# Estimates from a network trained on simulations for real and hypothetical materials (not first-principles results)

Crystal & Symmetry & Case & Functional & Remark & Result \\
\hline
O3Rh2Ag2Si4 & Immm & - & ML-r2SCAN & - & predicted band-gap energy 0.00 eV \\
S3 Sb1 Sc1 & P2$_1$/m, no. 11 & (001) slab, from the bulk band edges & ML-r²SCAN+rVV10 & - & ionization energy 5.67 eV \\
Sr4Zr3Ti2Cu2O17 & Fm-3m & Zr on Sr's site, in the growth that favours it most & ML-r²SCAN with HSE06 band edges & further charges may be stable & E$_{form}$ (E$_F$ at midgap) 0.97 eV \\
LaAl on amorphous SiO2 & - & - & ML-r2SCAN & a learned potential made the glass & work of separation W$_{sep}$ without relaxation 2.24 J m⁻² \\